Properties predicted by machine learning (not calculations).

[ML-r2SCAN+rVV10] tetragonal SrWO4 (001)/tetragonal BaTiO3 (100) interface (remark: this method failed a lab check): ideal work of separation = 1.19 J/m²
[ML-r2SCAN+rVV10] Pnma InSbS3(001) on F-43m CdTe(110) (remark: this method failed a lab check): ideal work of separation = 0.19 J/m²
[ML-r2SCAN+rVV10] Im-3m Mo(100) on P-31m Ta2N(11-2-1) (remark: this method failed a lab check): ideal work of separation = 5.59 J/m²
[ML-r2SCAN+rVV10] cubic NdTe (100)/cubic Li2O (111) interface (remark: this method failed a lab check): ideal work of separation = 0.30 J/m²
[ML-r2SCAN+rVV10] hexagonal LiNbO2 (0001)/cubic AgSbF6 (100) interface (remark: this method failed a lab check): ideal work of separation = 1.76 J/m²
[ML-r2SCAN+rVV10] cubic Th (100)/cubic PbSe (100) interface (remark: this method failed a lab check): ideal work of separation = 1.87 J/m²
[ML-r2SCAN+rVV10] rhombohedral CdCN2 (11-20)/tetragonal BaO2 (001) interface (remark: this method failed a lab check): ideal work of separation = 0.54 J/m²
[ML-r2SCAN+rVV10] tetragonal NbAs (001)/cubic ZrRu (100) interface, lattice match 4 (remark: this method failed a lab check): ideal work of separation = 4.65 J/m²
[ML-r2SCAN+rVV10] I-42d CuAlSe2(110) on P63mc ZnO(10-10) (remark: this method failed a lab check): ideal work of separation = 1.18 J/m²
[ML-r2SCAN+rVV10] cubic PrB6 (111)/cubic CaS (100) interface (remark: this method failed a lab check): ideal work of separation = 0.59 J/m²
[ML-r2SCAN+rVV10] I41md NbAs(103) on P4/nmm WO3(001) (remark: this method failed a lab check): ideal work of separation = 0.71 J/m²
[ML-r2SCAN+rVV10] tetragonal CaHI (001)/tetragonal TaBO4 (100) interface (remark: this method failed a lab check): ideal work of separation = 0.27 J/m²
[ML-r2SCAN+rVV10] Fm-3m LaSb(100) on R-3m Ca2PI(10-14) (remark: this method failed a lab check): ideal work of separation = 0.72 J/m²
[ML-r2SCAN+rVV10] I41/a CaMoO4(001) on Fm-3m CaF2(110) (remark: this method failed a lab check): ideal work of separation = 0.66 J/m²
[ML-r2SCAN+rVV10] hexagonal BN (0001)/trigonal SrMg2As2 (10-11) interface (remark: this method failed a lab check): ideal work of separation = 0.34 J/m²
[ML-r2SCAN+rVV10] hexagonal Ta4AlC3 (0001)/rhombohedral InF3 (0001) interface (remark: this method failed a lab check): ideal work of separation = 2.57 J/m²
[ML-r2SCAN+rVV10] cubic Al (100)/tetragonal AgAlSe2 (103) interface (remark: this method failed a lab check): ideal work of separation = 0.96 J/m²
[ML-r2SCAN+rVV10] tetragonal Cu2CdSnTe4 (101)/cubic CaF2 (111) interface (remark: this method failed a lab check): ideal work of separation = 0.27 J/m²
[ML-r2SCAN+rVV10] Fm-3m YP(100) on Pnma CoB(110) (remark: this method failed a lab check): ideal work of separation = 2.34 J/m²
[ML-r2SCAN+rVV10] cubic CdF2 (110)/cubic BaMoO3 (111) interface, lattice match 4 (remark: this method failed a lab check): ideal work of separation = 2.84 J/m²
[ML-r2SCAN+rVV10] orthorhombic In4Se3 (100)/cubic Au (100) interface, lattice match 3 (remark: this method failed a lab check): ideal work of separation = 1.24 J/m²
[ML-r2SCAN+rVV10] P21/c La2Si2O7(011) on P6/mmm LaCu2(10-10) (remark: this method failed a lab check): ideal work of separation = 1.40 J/m²
[ML-r2SCAN+rVV10] trigonal ZrTe2 (0001)/tetragonal BaWO4 (001) interface (remark: this method failed a lab check): ideal work of separation = 0.30 J/m²
[ML-r2SCAN+rVV10] P2/c ZnWO4(010) on Fm-3m HoAs(100) (remark: this method failed a lab check): ideal work of separation = 0.97 J/m²